Approximate values from a learned model for known or invented materials (not simulated directly)

compound & symmetry & system & method & remark & result \\
\hline
Zn4Ge5As6Po & F-43m & - & ML-r²SCAN, quasi-harmonic to first order & - & αV/3 at room temperature (r2SCAN) 7.7 ppm/°C \\
β-Al0.25In0.25Ga1.5O3/β-Al0.75Ga1.25O3 on β-Al0.25In0.25Ga1.5O3(010) & - & - & an ML model of a dielectric-dependent hybrid + SOC & this method failed a lab check & conduction-band offset (second layer minus the first layer) 0.73 eV \\
monoclinic Li6C3Br2 & P2_1/c & - & ML-DFT-HSE06 & - & ΔEf -0.63 eV per atom \\
orthorhombic Ca2CdSbAs & Cmc2_1 & - & ML-r²SCAN+rVV10 & - & electron effective mass m* 0.32 mₑ \\
monoclinic zirconium tetrabromide (ZrBr4) & P2/c & at 300 K & ML-r²SCAN+rVV10 & - & kL (no isotope scattering) 0.56 W/(m K) \\
cubic CdBe3Se4 & P-43m & - & ML-r²SCAN+rVV10 & without LO-TO splitting & highest optical phonon frequency at Γ 530 1/cm \\
(1 0 3) tetragonal ScGeTe surface & P4/nmm & - & ML-r²SCAN+rVV10 & - & WF 4.67 eV \\
amorphous Hf68Y27Nb5 oxide & - & - & ML-r²SCAN with HSE06's shift & a learned potential made the glass; this method failed a lab check & estimated Tauc bandgap Eg 4.77 eV \\
tetragonal copper gallium telluride (CuGaTe2) & I-42d & Ga antisite on the Cu site, in the growth that favours it most & ML-r²SCAN+rVV10 with HSE06 band edges & further charges may be stable & formation energy ΔEf with the Fermi level at the center of the bandgap 1.50 eV \\
Ni5GaAl2 & Cmmm & - & ML-DFT-r2SCAN & - & estimated band-gap energy 0.00 eV \\
DyCo10Ni4Ge4Ru2 & I4/mmm & (116) surface & ML-DFT-r2SCAN & - & surface energy per unit area 1.91 J m⁻² \\
Tl(0001) on BaO-ended BaSnO3(001) (cubic perovskite structure) & - & - & ML-r²SCAN+rVV10 with HSE06 band edges & - & barrier height ΦBn -0.14 eV \\
P6/mmm TaB2(10-11)/P6_3mc BeO(11-20) & - & - & ML-r²SCAN+rVV10 with HSE06 band edges & this method failed a lab check & barrier height ΦBn 4.77 eV \\
glassy Al-Ti-Si-Zr-O (cation ratio Al:Ti:Si:Zr = 49:33:10:8) & - & - & ML-r²SCAN with HSE06's shift & a learned potential made the glass; this method failed a lab check & estimated Tauc bandgap Eg 4.34 eV \\
(0 0 1) monoclinic CaAu11Al surface & C2/m & - & ML-DFT-r2SCAN & - & surface energy per unit area 0.91 J m⁻² \\
Fe4NiGa & C2/m & - & ML-DFT-r2SCAN & - & modulus of rigidity 69 GPa \\
Sc4Si3 & I-43d & (310) surface & ML-DFT-r2SCAN & - & surface energy per unit area 1.57 J m⁻² \\
Rh(001) on CaZrO3(001) (orthorhombic perovskite structure) & - & - & ML-r²SCAN+rVV10 with HSE06 band edges & - & barrier height ΦBn 2.27 eV \\
tetragonal In4W3As2 & I4/mmm & - & ML-DFT-r2SCAN & - & modulus of rigidity 37.3 GPa \\
(11-20) rhombohedral Mg4ZnS5 surface & R3m & from the bulk band edges & ML-r²SCAN+rVV10 & - & valence band maximum below the vacuum level 6.46 eV \\
Fm-3m Li2O(111) on a Cmcm Ta3N5(001) substrate & - & - & ML-r²SCAN+rVV10 with HSE06 band edges & - & valence-band offset (film minus the substrate) -1.76 eV \\
Nb4N5 on diamond(111) & - & - & ML-r²SCAN with HSE06 band edges & this method failed a lab check & barrier height ΦBn 4.16 eV \\
monoclinic Mg2TaN3 & C2/m & Hf dopant on a Ta site & ML-DFT-HSE06 & further charges may be stable & trap level Et − Ev (0/1−) 0.00 eV \\
In0.375Al0.625As0.6875P0.3125/AlAs0.6875P0.3125 on GaAs(110) & - & - & ML-HSE06 + SOC & this method failed a lab check & conduction-band offset (second layer minus the first layer) -0.07 eV \\